Wherever a method is named below, the value is a machine-learned estimate of what it would give, not a calculation or measurement. Some random noise has been added.

According to ML-predicted HSE06, the neutral-interstitial binding energy for a monovacancy with two As substituted in its first shell in diamond-cubic Ge (Fd-3m) after capturing an extra Na atom between lattice sites equals 1.66 eV.
The ML-predicted HSE06 result for the full dissociation energy (cost of separating the cluster into a vacancy and individual dopants, all neutral) of a cluster of two Bi and two In substituted next to a vacancy in diamond-cubic Ge (Fd-3m) is about 5.1 eV.
The association energy (neutral defects, energy cost of separating the pair) for Pd on Si's site next to Pd on Si's site in zinc-blende SiGe (F-43m, an ordered alloy), according to ML-predicted HSE06, is 0.7 eV.
For a defect pair of a Fe-on-Si substitution and a Na-on-Ge substitution in zinc blende Si0.5Ge0.5 (ordered mixed crystal), ML-predicted HSE06 gives the Eb for neutral pair from neutral constituents (positive if bound) as 2.0 eV.
Within ML-predicted HSE06, the binding energy (neutral pair from neutral constituents, > 0 is attractive) for Al(Si)-Cl(i) in Si comes to about 1.23 eV.
Based on ML-predicted HSE06, the E$_{bind}$ (neutral pair from neutral constituents, positive means attraction) for a beryllium-on-silicon substitution adjacent to an interstitial nickel atom in zinc blende Si$_{0.5}$Ge$_{0.5}$ (ordered alloy phase) is estimated at about 1.7 eV.
Our ML-predicted HSE06 estimate of the sequential binding energy (energy with which the preformed neutral cluster holds one further neutral interstitial) for the defect in diamond-cubic Ge (Fd-3m) made by adding one F atom in an interstitial position to a monovacancy with four C substituted in its first shell is 1.68 eV.
The ML-predicted HSE06 number for the interstitial binding energy (relative to the existing neutral cluster and a distant neutral interstitial, positive if bound) of one W atom in an interstitial position added to a cluster of one Sb substituted next to a vacancy in Si-I is 3.12 eV.
ML-predicted HSE06 | a pair made of a vacant Ge site and Si-site Sr in zinc-blende Si0.5Ge0.5 (chemically ordered alloy) | binding energy (positive if they attract) (between neutral defects) | 2.8 eV
ML-predicted HSE06 predicts the binding energy (positive if they attract) (between neutral defects) for a vacancy of Ge next to interstitial S in zinc-blende SiGe (F-43m, an ordered alloy) to be 3.3 eV.
This section concerns a defect pair of a substitutional Te atom and a substitutional Au atom (TeGe–AuGe) in diamond-cubic germanium (Fd-3m), whose association energy (positive means attraction) for neutral pair from neutral constituents in ML-predicted HSE06 is 1.99 eV.
If you need the binding energy (positive if they attract) (between neutral defects) for the Mo–F complex (Mo$_{i}$–F$_{Ge}$) in Ge, ML-predicted HSE06 gives 2.5 eV.
ML-predicted HSE06 predicts the pair binding energy for neutral pair from neutral constituents (positive means attraction) for Cr on Ge's site next to Re on Ge's site in diamond-cubic Ge (Fd-3m) to be about 1.7 eV.
For reference, the ML-predicted HSE06 complex binding energy (positive = bound) for neutral pair from neutral constituents for a pair made of fluorine on the germanium site and interstitial cobalt in zinc-blende Si0.5Ge0.5 (ordered arrangement of the alloy atoms) is 2.6 eV.
In this work, the interstitial binding energy (relative to the existing neutral cluster and a distant neutral interstitial, positive if bound) for W at an interstitial site trapped by the AlV complex in diamond-cubic germanium at the ML-predicted HSE06 level is 2.4 eV.
